compound; symmetry; system; theory; remark; result
Ca5Au5Zn2; C2/m, #12; -; ML-r²SCAN; -; predicted VBM–CBM gap 0.0 eV
YVO4; I4_1/a, #88; Ti_Y defect; ML-r²SCAN with HSE06 band edges; further charges may be stable; donor level (+1/0) above Ev 2.8 eV